Q: What does ML-r²SCAN give for tetragonal BaMgGe (P4/nmm, tetragonal)?
A: The elastic constant C$_{33}$ is 46 GPa.

Q: What does ML-r²SCAN give for triclinic MoP$_2$O$_6$ (P$\bar{1}$, triclinic)?
A: The elastic constant C$_{33}$ is 100 GPa.

Q: What does ML-r²SCAN give for triclinic CaAcLaIn$_2$O$_7$ (P1, triclinic)?
A: The elastic constant C$_{33}$ is 214 GPa.

Q: What does ML-r²SCAN give for orthorhombic SbAgAu (Cmcm, orthorhombic)?
A: The elastic constant C$_{33}$ is 121 GPa.